Surrogate-model predictions

ML-predicted DFT-HSE06 run on hafnon (hafnium silicate), Mg–N defect pair (Mg_Si–N_O) (remark: shallow levels aren't counted) finished: (4+/5+) charge transition level above the VBM = 0.41 eV
estimated DFT-HSE06 run on quartz (silica) [P3221], Mg–O defect pair (Mg_Si–O_i) (remark: shallow levels aren't counted) finished: (4−/2−) charge transition level above the VBM = 5.87 eV
estimated DFT-HSE06 run on 3C-silicon carbide, K substituting for Si neighboring interstitial vanadium (remark: shallow levels aren't counted) finished: (0/1+) charge transition level above the VBM = 1.18 eV
estimated DFT-HSE06 run on sinoite (disilicon dinitride oxide), vacancy–Be defect pair (Va_O–Be_i) (remark: shallow levels aren't counted) finished: (2−/1−) charge transition level above the VBM = 6.01 eV